# Values estimated by a neural network for possibly hypothetical materials (not first-principles results)

Compound  Space group  System  Method  Remark  Result
Be in Cu at 650 K  -  -  ML-r2SCAN  -  Gibbs free energy of grain boundary segregation -0.40 eV
Mg4Se3O  I-42m  (102) surface  ML-r²SCAN+rVV10  -  ionization energy 6.01 eV
NaTa7Sn2N6  P-3m1, #164  -  ML-r2SCAN  -  K0 174 GPa
MgHf3N4  P63/mmc, #194  vacancy-mediated nitrogen self-diffusion, path: the easiest  ML-r²SCAN on a learned potential's paths  -  activation energy for migration 3.14 eV
PtO2  Pnma  Pt vacancy, in the growth that favours it most  ML-r²SCAN with HSE06 band edges  further charges may be stable  ΔHf (EF = E_VBM + Eg/2) 4.59 eV
Cu on InAlP2(110)  -  -  ML-r2SCAN  -  interface energy E_int 1.02 J m-2
Ga4PdPtSi2  P-6m2  -  ML-HSE06  -  predicted Eg 0.00 eV
Sc3LaO6  R-3, #148  at a temperature of 300 K  ML-r²SCAN+U  -  isotopically pure lattice thermal conductivity 4.3 W/m-K
NaLiTl6Cl12  Cmce  -  ML-r²SCAN+rVV10  -  conduction-band effective mass 1.56 m₀
Ca2GaSnN3  Cm  (001) surface  ML-r2SCAN  -  ionization energy 3.91 eV
monolayer MoSi2N4 on PdBi2  -  -  ML-r²SCAN+rVV10  -  unrelaxed separation energy per unit area 0.31 J m-2
Cu2BiAsO4  Cmcm, #63  -  ML-r2SCAN  without LO-TO splitting  highest optical phonon frequency at Γ 750 cm⁻¹
Zr3Cu2Zn3  P-62m  (10-10) surface  an ML model of the study of adsorption in HSE06 (starting from r²SCAN's structures)  -  ΔE_H* (HSE06) -1.12 eV
ScTa/amorphous Al2O3 stack  -  -  ML-r2SCAN  a learned potential made the glass  unrelaxed interfacial separation energy per unit area 3.99 J m-2
Mg2VSe4  Pbam, #55  -  ML-r2SCAN  -  K0 60 GPa
monolayer HfSe2/Al(100)  -  -  ML-r²SCAN+rVV10  -  unrelaxed separation energy per unit area 0.38 J m-2